Estimates, from a fitted model

Each compound, then its ML-estimated Debye temperature [K]
Re0.7Sc0.3, 280
Cr3Ca2P3, 390
AlHS2O8, 470
EuBGa, 300
Fe1.023Sb0.9P0.1, 340
CeRb2P2, 190
Ce0.2La0.8Cu0.97P2, 340
Ta0.19Si0.81, 580
Ca0.27Sr0.73Ru3P, 300
ZnTaP, 350
Ta0.95Zr0.05C, 600
NbTe6P2, 150
Cu2Cr3P2O2 (I4/mmm), 380
TbCu2.1Ga9.9 (I4/mmm), 300
Ni6Ga3Ti3Ca, 370
Ta2Ti4O, 340